Task: estimate the ML-DFT (r2SCAN) result for La3ScO6 (space group Cmc21) (at 300 K).
Answer: median lifetime (heat carriers) 12.1 ps

Task: estimate the ML-DFT (r2SCAN) result for SrSnSi3O9 (space group P-6c2, no. 188) (evaluated at temperature T = 300 K).
Answer: median lifetime (heat carriers) 9.9 ps